Approximate values from a learned model (not first-principles results)

Q: What does ML-DFT-r2SCAN give for Zr3WRe5 intermetallic (Cmcm)?
A: The spin polarisation at Fermi level is 2 %.